crystal & functional & interfacial energy [J/m²] \\
\hline
Ti3SiC2 on 6H-SiC(000-1) & ML-r2SCAN & 0.31 \\